# Surrogate-model predictions for possibly hypothetical materials (not simulated directly)

* Li6NI3 [Ibca]: ML-r2SCAN with spin–orbit coupling spin-splitting strength α in the conduction band 0.0000 eV Å
* C8H8N4S [P4/n]: ML-r2SCAN with spin–orbit coupling spin-splitting strength α in the conduction band 0.0000 eV Å
* Ba4MgSi2N6 [Fddd]: ML-r2SCAN with spin–orbit coupling spin-splitting strength α in the conduction band 0.0000 eV Å
* CsSc(HAsO4)2 [P21/c]: ML-r2SCAN with spin–orbit coupling spin-splitting strength α in the conduction band 0.0000 eV Å
* Rb6MgI8 [Fm-3m]: ML-r2SCAN with spin–orbit coupling spin-splitting strength α in the conduction band 0.0000 eV Å
* Si3B22C5 [P-62m]: ML-r2SCAN with spin–orbit coupling spin-splitting strength α in the conduction band 0.0000 eV Å
* La4ScIn3O12 [Pnma]: ML-r2SCAN with spin–orbit coupling spin-splitting strength α in the conduction band 0.0000 eV Å
* TlLuMo2O8 [P-3m1]: ML-r2SCAN with spin–orbit coupling spin-splitting strength α in the conduction band 0.0000 eV Å
* Fr8Cs16Br21Cl3 [Pc]: ML-r2SCAN with spin–orbit coupling spin-splitting strength α in the conduction band 0.0730 eV Å
* VO2H5I6 [Cmcm]: ML-r2SCAN with spin–orbit coupling spin-splitting strength α in the conduction band 0.0000 eV Å
* barium aluminate [Pnma]: ML-r2SCAN with spin–orbit coupling spin-splitting strength α in the conduction band 0.0000 eV Å
* Se13H8O3Cr [C2/c]: ML-r2SCAN with spin–orbit coupling spin-splitting strength α in the conduction band 0.0000 eV Å
* GaSbO4 [P2/c]: ML-r2SCAN with spin–orbit coupling spin-splitting strength α in the conduction band 0.0000 eV Å
* C3H9ClV4O7 [P-1]: ML-r2SCAN with spin–orbit coupling spin-splitting strength α in the conduction band 0.0000 eV Å
* Rb10Pa2Se5S5 [P-1]: ML-r2SCAN with spin–orbit coupling spin-splitting strength α in the conduction band 0.0000 eV Å
* TlTeO2Br [P43]: ML-r2SCAN with spin–orbit coupling spin-splitting strength α in the conduction band 0.4112 eV Å
* Sr2CaO3 [P-3m1]: ML-r2SCAN with spin–orbit coupling spin-splitting strength α in the conduction band 0.0000 eV Å
* Ba5Te3O14 [Cmce]: ML-r2SCAN with spin–orbit coupling spin-splitting strength α in the conduction band 0.0000 eV Å
* Cs3LiAl2H15Ir3 [P-3m1]: ML-r2SCAN with spin–orbit coupling spin-splitting strength α in the conduction band 0.0000 eV Å
* CsP2 [C2/m]: ML-r2SCAN with spin–orbit coupling spin-splitting strength α in the conduction band 0.0000 eV Å
* K4Ge2Br9Cl3 [P1]: ML-r2SCAN with spin–orbit coupling spin-splitting strength α in the conduction band 0.0693 eV Å
* CsK2CoO2 [I4/mmm]: ML-r2SCAN with spin–orbit coupling spin-splitting strength α in the conduction band 0.0000 eV Å
* SrEr2SnBr8 [P2/m]: ML-r2SCAN with spin–orbit coupling spin-splitting strength α in the conduction band 0.0000 eV Å
* C4F5N [Pnma]: ML-r2SCAN with spin–orbit coupling spin-splitting strength α in the conduction band 0.0000 eV Å